Surrogate-model predictions for materials that may not exist (not simulated directly).

We ran ML-DFT-r2SCAN on icosahedral boron arsenide (B6As) and found that its polaron-renormalized electron effective mass is 0.396 m₀.
We ran ML-DFT-r2SCAN on yttrium oxytelluride (space group I4/mmm, no. 139) and found that its polaron-renormalized electron effective mass is 3.34 m₀.
When Ni2GaSbO6 (space group R3, no. 146) is calculated with ML-DFT-r2SCAN, the polaron-renormalized electron effective mass is 0.352 m₀.
We ran ML-r2SCAN+rVV10 and r2SCAN on SnS3 (space group P21/m) and found that its polaron-renormalized electron effective mass is 0.44 m₀.